Estimates, from a fitted model

For each compound: ML-estimated band-gap energy [electron volts]; ML-estimated total thermal conductivity [W/(m K)]; ML-estimated volume per atom [Å³]
Rb$_{3}$Mo$_{2}$IO$_{7}$: 3.3 1.2 22
Ga$_{4}$Ge$_{2}$Sb$_{2}$Te$_{11}$: 0.76 0.71 30
Tl0.8Cu1.2ZnSnO4: 1.7 1.8 14.6
CeFe4P11.75As0.25: 0.12 13 14.0
Ni0.8Cu0.2Al2O4: 3.0 7.8 9.4
K3Nb2AsS11: 2.1 1.1 25
Sr$_{2}$Ba$_{0.05}$Ca$_{0.95}$Se$_{3}$ (P$\bar{3}$m1, trigonal): 3.7 4.0 29
KDyCuS$_{3}$: 1.9 1.4 23